compound  method  remark  elastic modulus [GPa]
Nb/Ta-doped TiO₂ glass (8 cation % Nb and 8 cation % Ta)  ML-r2SCAN+rVV10  a learned potential made the glass  117
amorphous In53Zn32Ga15 oxide  ML-r2SCAN+rVV10  a learned potential made the glass  104